Estimates for ideal, clean interfaces

Task: estimate the ML-estimated r2SCAN+rVV10 result for P63/mmc Hf(10-11) on P63/mmc Mg(0001).
Answer: work of separation W_sep 2.32 J/m²

Q: What does ML-estimated r2SCAN+rVV10 give for P63cm GdInO3(10-10) on F-43m NbFeSb(110)?
A: The work of separation W_sep is 2.03 J/m².

Task: estimate the ML-estimated r2SCAN+rVV10 result for NbO(110) on a Cs2ZrCl6(110) substrate (remark: this method failed a lab check: work of separation).
Answer: work of separation W_sep 0.71 J/m²

Task: estimate the ML-estimated r2SCAN+rVV10 result for Hf3Si2(111) on a NbIr3(100) substrate.
Answer: work of separation W_sep 5.28 J/m²

Q: What does ML-estimated r2SCAN+rVV10 give for YNi2(100) on a PdCu3(100) substrate?
A: The work of separation W_sep is 3.54 J/m².

Q: What does ML-estimated r2SCAN+rVV10 give for PdCoO2(0001) on a TaB(001) substrate?
A: The work of separation W_sep is 5.41 J/m².

Task: estimate the ML-estimated r2SCAN+rVV10 result for Th3P4(110) on a cubic GeTe(100) substrate.
Answer: work of separation W_sep 1.02 J/m²

Q: What does ML-estimated r2SCAN+rVV10 give for NbRuSb(110) on a tetragonal HfO2(100) substrate?
A: The work of separation W_sep is 1.94 J/m².

Q: What does ML-estimated r2SCAN+rVV10 give for Sc5Ge3(0001) on a TlSbTe2(01-12) substrate (remark: this method failed a lab check: work of separation)?
A: The work of separation W_sep is 1.85 J/m².

Task: estimate the ML-estimated r2SCAN+rVV10 result for P4/mmm MnPd(001) on P4/nmm ZrSiSe(001).
Answer: work of separation W_sep 1.39 J/m²

Task: estimate the ML-estimated r2SCAN+rVV10 result for Ta(110) on top of ZrC(001) (rock salt type) (remark: this method has passed no lab check, and failed one on pairs that react).
Answer: work of separation W_sep 3.53 J/m²

Task: estimate the ML-estimated r2SCAN+rVV10 result for TiB2(10-12) on a Pt2Ge(10-10) substrate.
Answer: work of separation W_sep 4.13 J/m²